Machine-learning estimates, not calculations

crystal  functional  remark  work of separation W_sep [J/m²]
Ba(110) on SrMoO3(110) (cubic perovskite structure)  surrogate r²SCAN+rVV10  this method has passed no lab check, and failed one on pairs that react  1.45
Mo2GaC(0001) on InP(110)  surrogate r²SCAN+rVV10  this method failed a lab check: work of separation  3.12
Pm-3m FeCo(110) on P-3m1 La2O3(0001)  surrogate r²SCAN+rVV10  this method failed a lab check: work of separation  1.27
Sn(101) on cubic GaN(110)  surrogate r²SCAN+rVV10  this method failed a lab check: work of separation  1.3